| crystal | space group | functional | remark | result |
|---|---|---|---|---|
| orthorhombic Ni₂Si(101) on orthorhombic Bi₂TeO₅(100) | - | ML-r²SCAN+rVV10 | this method failed a lab check | W_sep 1.12 J/m² |
| HgInAsTe | Pmm2, #25 | ML-G0W0 with spin-orbit coupling | - | predicted bandgap energy 0.05 eV |
| NdCu9Al2 | I41/amd | ML-r2SCAN | 4f levels left out | predicted bandgap energy 0.00 eV |
| Ag₈SiS₆ | Cmcm, #63 | ML-r2SCAN | - | average lattice thermal conductivity κL at 300 K without isotope scattering (Boltzmann transport equation, r2SCAN) 0.321 W/(m K) |
| AlBN₂ | P2, #3 | ML-r2SCAN | - | static dielectric constant 7.9 |
| LiGe₄Te₅ | C2/m, #12 | ML-r²SCAN+rVV10 | - | ΔHf -0.18 eV per atom |
| Sr in Cu at 400 K | - | ML-r2SCAN | - | grain-boundary segregation free energy ΔG_seg -2.00 eV |
| junction between ZnSe and Zn₀.₀₆₂₅Cd₀.₅₆₂₅Mg₀.₃₇₅Te, strained to Zn₀.₄₃₇₅Cd₀.₅₆₂₅Te (110) | - | ML-HSE06+SOC | this method failed a lab check | valence band lineup (ZnSe measured from Zn₀.₀₆₂₅Cd₀.₅₆₂₅Mg₀.₃₇₅Te) -0.19 eV |